Surrogate-model predictions

wurtzite AlN, complex of P substituting for N and C occupying one N site at nearest-neighbour separation by ML-HSE06 -> pair binding energy at total charge 0 0.54 eV